Estimates, from a fitted model

For each compound: ML-estimated low-frequency dielectric constant; ML-estimated band gap [eV]; ML-estimated thermal conductivity κ [W/(m K)]; ML-estimated formation enthalpy per atom [eV per atom]
rhenium tetrabromide (ReBr4) | 5.6 1.3 1.3 -0.47
AlTeVO6 | 16.6 3.1 2.3 -2.23
AgFe(GeO3)2 | 10.9 2.3 3.1 -1.60
LaY4NbO10 | 21.6 4.0 1.4 -3.73
Al0.95Ga0.05N (P63mc) | 9.1 5.9 48 -1.61
PdNbTaO6 | 29.2 1.8 4.8 -2.43
Tb2GaSbO7 (Fd-3m) | 18.0 4.7 2.2 -2.91
Pb0.3Ba1.7HoNbCe0.018O6.036 | 56 3.4 1.6 -3.27